# Predictions of a model fitted to DFT for materials that may not exist

HfCuF6 in P-1, evaluated at temperature T = 300 K
functional: ML-r2SCAN
Λ_median of heat-carrying phonons: 7.6 nm

RhAuS2 in R3m
functional: ML-r2SCAN
elastic constant C44: 19.9 GPa

CoK3Se3O8 in P1
functional: ML-HSE06
volume magnetization μ_0M: 0.026 T

BiBa3Sb in Pmmn
functional: ML-r²SCAN + SOC
conduction-band spin-splitting coefficient α: 0.0000 eV Å

Re3O2F4 in P4_2/mnm
functional: ML-r²SCAN+U shifted to the HSE06 gap
ideal solar conversion efficiency of a 0.5 micron thick PV cell without phonon-assisted absorption: 20.2 %

Mn4Ti7YSr4S24 in P2_1, evaluated at temperature T = 300 K
functional: ML-r²SCAN+U
heat-capacity-weighted phonon–phonon linewidth in per cent of frequency: 3.11

SnCa2Te4 in Ama2
functional: ML-r²SCAN+rVV10 and r²SCAN
polaron mass for holes: 0.78 m_e

SrNdCuO2(BO3) in P4bm
functional: ML-r²SCAN and HSE06
largest longitudinal piezoelectric stress constant: 1.28 C/m2

CoSrBa3 in Cmcm
functional: ML-r2SCAN
Poisson ratio: 0.253

K2NaCdCaLa3Mn4O16 in P21/m
functional: ML-r2SCAN
calculated density: 5.44 g cm⁻³

Cs2(NO3)Br in Imm2
functional: ML-HSE06
predicted direct gap E_g^dir: 4.95 eV

tainiolite (Mg2LiKSi4O10F2), evaluated at temperature T = 300 K
functional: ML-r²SCAN+rVV10
percent of heat-carrying phonon scattering due to four-phonon processes: 16.3